According to ML-r2SCAN+U, the (10-2) FeCaAt5 surface in P2_1/c has an ionisation energy of 5.97 eV.
According to ML-r2SCAN+rVV10, amorphous (GeO2)0.651(Y2O3)0.183(WO3)0.083(ZnO)0.083 (remark: a learned potential made the glass) has a mass density of 4.94 g cm⁻³.
According to ML-r2SCAN+rVV10, TiSi2(010) [Cmcm]/tetragonal GeO2(110) (remark: this method failed a lab check) has an interface separation energy of 2.01 J m⁻².
At the ML-r2SCAN+rVV10 with HSE06 band edges level, the SrF2(110)/MoSe2(0001) interface, fit 2 shows a ΔE_v (SrF2 relative to MoSe2) of -3.47 eV.
At the ML-DFT-r2SCAN level, Zn5Ag4Ca2 in Fmmm shows an estimated VBM–CBM gap of 0.00 eV.
At the ML-DFT-r2SCAN level, the (1-22) surface of Tb2Si2O7 in P-1 shows a surface energy σ of 1.06 J m⁻².
At the ML-DFT-r2SCAN level, Ga and Y on each other's sites in Sr2YGaO5 in Ima2 (charge: 0) shows a ΔE for site exchange of a nearby atom pair of 2.05 eV.
According to ML-r2SCAN+rVV10 with HSE06 band edges, Pm(0001) deposited on cubic C(100) (remark: this method failed a lab check; 4f levels left out) has an electron barrier height of 4.23 eV.
According to ML-r2SCAN with HSE06 band edges, the point defect V(C) in TiZn2CN4 in I-4 (remark: further charges may be stable) has a (+1/0) defect level above the top of the valence band of 1.80 eV.
At the ML-HSE06 + SOC level, the junction between InxGa1−xAs (x = 0.25) and HgxZn1−xS (x = 0.3125) on Ge(001) (remark: this method failed a lab check) shows a ΔE_c (Hg0.3125Zn0.6875S relative to In0.25Ga0.75As) of -0.15 eV.
According to ML-DFT-HSE06, CoK5I8 in Cmmm has an estimated VBM–CBM gap of 1.61 eV.
According to ML-r2SCAN with HSE06 band edges, the point defect Cl(O) in titania in Pbcn (remark: further charges may be stable) has a (+1/0) defect level above the top of the valence band of 3.77 eV.
According to ML-r2SCAN+rVV10, P6322 CaTa4O11(10-12) on R-3m As(0001) (remark: this method failed a lab check) has an interface separation energy of 0.44 J m⁻².
At the ML-DFT-r2SCAN level, the neutral point defect V(Nb) in double perovskite NbGdSr2O6 (Nb-rich regime) shows an E_f of 16.30 eV.
At the ML-r2SCAN+rVV10 level, CeTl2Br6 in R-3 shows a bulk modulus B_0 of 16.0 GPa.
At the ML-DFT-PBEsol level, Th5N2 in Cm shows a G of 36.5 GPa.
At the ML-DFT-r2SCAN level, the Sr/amorphous Al2O3 interface (remark: a learned potential made the glass; this method failed a lab check) shows an effective metal work function of 3.28 eV.
According to ML-DFT-r2SCAN, YLuTl2Si2S8 in P1 has a formation energy per atom of -1.32 eV per atom.
At the ML-DFT-r2SCAN level, the (110) Cr5Mg2GeB2 surface in P4/mbm shows a DFT-r2SCAN adsorption energy of atomic hydrogen of -0.81 eV.
According to ML-DFT-r2SCAN, the (001) Ni4In4La4Ca surface in Pm has a WF of 2.74 eV.
At the ML-DFT-r2SCAN level, barium nickel tantalate in P-3m1 shows an electronic dielectric constant of 4.61.
According to ML-HSE06 with spin-orbit coupling where it matters, over all directions, Al5As3S3 in Pmn2_1 has an average electron effective mass of 0.40 mₑ.
According to ML-r2SCAN+U and HSE06, Ba2MnFe2O7 in P-421m has a total (electronic + ionic) dielectric constant of 12.2.
At the ML-r2SCAN+rVV10 level, ZnSe(100)/cubic SrZrO3(110) (remark: this method failed a lab check) shows an interface separation energy of 1.04 J m⁻².